# ML estimates for materials that may not exist

- rhombohedral Ca$_3$Ga$_5$Ni$_{24}$Ir$_5$ (R3m): ML-r2SCAN phonon-limited resistivity at 300 K 46.4 μΩ cm
- tetragonal V$_5$FeGe$_4$ (P$\bar{4}$2m): ML-r2SCAN phonon-limited resistivity at 300 K 95 μΩ cm
- Cu3Ag3F8 (C2221): ML-r2SCAN phonon-limited resistivity at 300 K 122 μΩ cm
- HfSiSe (P4/nmm): ML-r2SCAN phonon-limited resistivity at 300 K 16.9 μΩ cm
- tetragonal LiNbAl$_2$ (P4/mmm): ML-r2SCAN phonon-limited resistivity at 300 K 10.2 μΩ cm
- Sc9Mn6Zn4C6 (R-3c): ML-r2SCAN phonon-limited resistivity at 300 K 127 μΩ cm
- orthorhombic Y$_4$FeGe$_8$ (Pmm2): ML-PBEsol phonon-limited resistivity at 300 K 58 μΩ cm
- tetragonal MgSc$_3$Al$_3$In$_2$Ag$_4$ (P4/mmm): ML-PBEsol phonon-limited resistivity at 300 K 16.7 μΩ cm
- ThGa4 (P4/mbm): ML-r2SCAN phonon-limited resistivity at 300 K 28.8 μΩ cm
- triclinic Sr$_2$AgB (P$\bar{1}$): ML-PBEsol phonon-limited resistivity at 300 K 33.4 μΩ cm
- rhombohedral SrIrP (R$\bar{3}$): ML-r2SCAN phonon-limited resistivity at 300 K 77 μΩ cm
- orthorhombic Ti$_{20}$Zn$_4$SiOs$_3$ (C222$_1$): ML-r2SCAN phonon-limited resistivity at 300 K 209 μΩ cm
- tetragonal Zr$_2$Ta$_4$Al$_3$B$_3$ (I4/m): ML-r2SCAN phonon-limited resistivity at 300 K 39.7 μΩ cm
- monoclinic CaSi$_{11}$NiAu$_2$ (C2/c): ML-r2SCAN phonon-limited resistivity at 300 K 58 μΩ cm
- tetragonal Ca$_4$In$_2$As (I4$_1$/amd): ML-r2SCAN phonon-limited resistivity at 300 K 74 μΩ cm
- YTa2CrC4 (Cmcm): ML-r2SCAN phonon-limited resistivity at 300 K 77 μΩ cm